# Output of a DFT surrogate for possibly hypothetical materials

ML-r²SCAN+rVV10 run on Ga6Ag3TlGeSe13 (P-1) finished: bulk modulus B_0 = 32.0 GPa
ML-GGA-PBEsol run on Rh4GaZn3Sr2 (I4/mmm) finished: bulk modulus B_0 = 96 GPa
ML-r²SCAN+rVV10 run on Ag4Zn3Ni2 (R-3m) finished: bulk modulus B_0 = 129 GPa
ML-r²SCAN run on Ag2CuLa8 (C2/m) finished: bulk modulus B_0 = 33.7 GPa